The material of interest, Pd3Ti5, has an ML-estimated volume per atom of 16.14 Å³/atom.
The room-temperature ML-estimated Young's modulus of Cu2Cr0.09Ge0.91Se3 is 58 GPa.
Similarly, the ML-estimated volume resistivity of OSiZr is 260 μΩ cm.
ML-estimated room-temperature thermal conductivity of Ca5O6Sr at 300 K: 10.2 W m⁻¹ K⁻¹